Surrogate-model predictions

compound	theory	remark	work of separation [J/m²]
cubic MgPd(110) deposited on cubic LuRh2(100)	ML-predicted r2SCAN+rVV10	-	2.94
sodium(110)/tin dioxide (110) (rutile structure) stack	ML-predicted r2SCAN+rVV10	this method failed a lab check: a work of adhesion's change between two substrates	1.85
tetragonal Ta4N5(100) deposited on orthorhombic platinum silicide (011)	ML-predicted r2SCAN+rVV10	-	2.12
iridium(111)/calcium titanate (001) (orthorhombic perovskite structure) stack	ML-predicted r2SCAN+rVV10	this method failed a lab check: a work of adhesion's change between two substrates	1.16
I4/mmm In(110) on I4/mcm Ta2Ni(110)	ML-predicted r2SCAN+rVV10	-	3.07
rutile-type iridium oxide (100) deposited on cubic strontium sulfide (100)	ML-predicted r2SCAN+rVV10	this method failed a lab check: work of separation	0.99
γ-Ni(100) deposited on H-phase Ti2AlN(10-10)	ML-predicted r2SCAN+rVV10	-	3.01
rhombohedral Ge4As2Te7(0001) deposited on cubic zinc telluride (111)A	ML-predicted r2SCAN+rVV10	-	0.3
cubic cobalt disilicide (111) deposited on monoclinic yttrium oxyorthogermanate (20-1)	ML-predicted r2SCAN+rVV10	this method failed a lab check: work of separation	1.24
Pm-3m VIr3(111) on P63/mmc Ru(10-11)	ML-predicted r2SCAN+rVV10	-	5.97
calcium(111)/tantalum nitride (10−11) (ε-TaN structure) stack	ML-predicted r2SCAN+rVV10	this method has passed no lab check, and failed one on pairs that react	2.28
A15 Nb3Au(100) deposited on tetragonal thulium oxyiodide (001)	ML-predicted r2SCAN+rVV10	this method failed a lab check: work of separation	1.04
Cu3Au-type NbIr3(110) deposited on tetragonal TiGa3(112)	ML-predicted r2SCAN+rVV10	-	4.52
tetragonal gold(I) iodide (001) deposited on tetragonal InGaAs2(100) [zincblende (110)]	ML-predicted r2SCAN+rVV10	-	0.22
P42/mnm RuO2(100) on P21/m ZrSe3(001)	ML-predicted r2SCAN+rVV10	this method failed a lab check: work of separation	0.32
spinel zinc chromite (100) deposited on monoclinic lithium orthotantalate (001)	ML-predicted r2SCAN+rVV10	-	1.68